Surrogate-model predictions

At the ML-predicted r2SCAN+rVV10 level, lead tetrafluoride (001) covered by PdHg (101) (remark: this method failed a lab check: work of separation) shows a work of separation per unit area of 1.44 J m⁻². According to ML-predicted r2SCAN+rVV10, P63/mmc Hf(10-10) on I4/m Nb5Te4(110) has a work of separation per unit area of 2.06 J m⁻². At the ML-predicted r2SCAN+rVV10 level, R-3c Ga2O3(0001) on R-3m Bi2GeTe4(0001) shows a work of separation per unit area of 0.36 J m⁻². At the ML-predicted r2SCAN+rVV10 level, P63mc KSnAs(10-10) on Pbca PdSe2(001) shows a work of separation per unit area of 0.65 J m⁻². At the ML-predicted r2SCAN+rVV10 level, Co2MnSi (110) covered by ZrW2 (100) shows a work of separation per unit area of 4.28 J m⁻². According to ML-predicted r2SCAN+rVV10, Pnnm CuSe2(010) on P3121 AlPO4(10-10) (remark: this method failed a lab check: work of separation) has a work of separation per unit area of 0.39 J m⁻². According to ML-predicted r2SCAN+rVV10, SmRh (110) covered by PtCoO2 (01-12) has a work of separation per unit area of 3.08 J m⁻². According to ML-predicted r2SCAN+rVV10, lanthanum fluorosulfide (001) covered by magnesium orthosilicate (101) has a work of separation per unit area of 1 J m⁻². According to ML-predicted r2SCAN+rVV10, rubidium hexachloroplatinate (110) covered by tantalum tetratelluride (100) (remark: this method failed a lab check: work of separation) has a work of separation per unit area of 0.24 J m⁻². At the ML-predicted r2SCAN+rVV10 level, InGaSb2 (100) [zincblende (110)] covered by ScPd3 (110) (remark: this method failed a lab check: work of separation) shows a work of separation per unit area of 2.3 J m⁻². At the ML-predicted r2SCAN+rVV10 level, vanadium dihydride (111) covered by zirconium dihydride (101) shows a work of separation per unit area of 2.17 J m⁻². At the ML-predicted r2SCAN+rVV10 level, P63/mmc Zr2InN(0001) on P63/mmc BN(0001) (remark: this method failed a lab check: work of separation) shows a work of separation per unit area of 0.45 J m⁻².